Properties predicted by machine learning for known or invented materials (not calculations):

| formula | symmetry | method | result |
|---|---|---|---|
| Au(001) in contact with ZnF<sub>2</sub>(110) (rutile type) | - | ML-r²SCAN+rVV10 with HSE06 band edges | Φ<sub>Bn</sub> 1.44 eV |
| MgC4N6 | Pnma | ML-HSE06 hybrid DFT | predicted energy gap 5.81 eV |
| monoclinic Ca2CoMoO6 | P21/c, No. 14 | ML-r²SCAN+rVV10 | B<sub>0</sub> 163 GPa |
| Sc<sub>2</sub>Ni<sub>4</sub>Ga<sub>3</sub> | No. 64 | ML-r2SCAN meta-GGA | plasma frequency 3.24 eV |